Machine-learning estimates, not calculations

When a film of Bi (0001) on CdF₂ (111) (fluorite structure) is calculated with ML-predicted r2SCAN+rVV10 (remark: this method failed a lab check: a work of adhesion's change between two substrates), the work of separation is 0.41 J/m^2.
We ran ML-predicted r2SCAN+rVV10 on BeF₂ (101̄0) grown on monoclinic HfO₂ (101̄) and found that its work of separation is 1.79 J/m^2.